Machine-learning estimates, not calculations

{"compound": "Ta(110)/SiC(110) (zinc blende type) stack", "method": "estimated r²SCAN+rVV10", "remark": "this method failed its lab check", "work of separation (WoS) [J/m2]": 4.07}
{"compound": "Pm-3m ScAl3(111) on P4/mmm NbIr(101)", "method": "estimated r²SCAN+rVV10", "work of interfacial separation [J/m2]": 4.2}
{"compound": "AgMg(110)/delafossite-structured PtCoO2(01−12) stack", "method": "estimated r²SCAN+rVV10", "remark": "this method has passed no lab check, and failed one on pairs that react", "work of separation (WoS) [J/m2]": 2.2}
{"compound": "Fm-3m KI(110) on F-43m TiPtGe(110)", "method": "estimated r²SCAN+rVV10", "work of interfacial separation [J/m2]": 0.77}
{"compound": "AgCoO2(0001) [P6_3/mmc]/CaO(100) [Fm-3m] stack", "method": "estimated r²SCAN+rVV10", "work of interfacial separation [J/m2]": 1.24}
{"compound": "TiTc(100) [Pm-3m]/La(111) [Fm-3m] stack", "method": "estimated r²SCAN+rVV10", "work of interfacial separation [J/m2]": 3.78}
{"compound": "R3m GeTe(11-20) on Fm-3m SrSe(100)", "method": "estimated r²SCAN+rVV10", "work of interfacial separation [J/m2]": 0.43}
{"compound": "TiAl(101) on SrO-ended SrTiO3(001) (cubic perovskite structure)", "method": "estimated r²SCAN+rVV10", "remark": "this method failed a lab check: a work of adhesion's change between two substrates", "work of separation (WoS) [J/m2]": 0.98}
{"compound": "Ir3Si(110) [I4/mcm]/TbMg(100) [Pm-3m] stack", "method": "estimated r²SCAN+rVV10", "work of interfacial separation [J/m2]": 4.9}
{"compound": "NbGe2(0001) [P6_222]/CoGa3(111) [P4_2/mnm] stack", "method": "estimated r²SCAN+rVV10", "work of interfacial separation [J/m2]": 2.43}
{"compound": "P-3m1 PdTe2(0001) on R-3m CuRhO2(10-14)", "method": "estimated r²SCAN+rVV10", "remark": "this method failed a lab check: work of separation", "work of interfacial separation [J/m2]": 1.02}
{"compound": "Fm-3m BaO(100) on Cmce KO(110)", "method": "estimated r²SCAN+rVV10", "work of interfacial separation [J/m2]": 0.42}
{"compound": "ZrRu(100) [Pm-3m]/MgF2(100) [P4_2/mnm] stack", "method": "estimated r²SCAN+rVV10", "remark": "this method failed a lab check: work of separation", "work of interfacial separation [J/m2]": 1.01}
{"compound": "CuAu3(100) [Pm-3m]/Pt(111) [Fm-3m] stack", "method": "estimated r²SCAN+rVV10", "work of interfacial separation [J/m2]": 3.57}
{"compound": "TaB2(10-12) [P6/mmm]/SnSe(100) [Pnma] stack", "method": "estimated r²SCAN+rVV10", "remark": "this method failed a lab check: work of separation", "work of interfacial separation [J/m2]": 1.73}
{"compound": "V2O5(001) [P2_1/m]/OsAs2(010) [Pnnm] stack", "method": "estimated r²SCAN+rVV10", "work of interfacial separation [J/m2]": 0.79}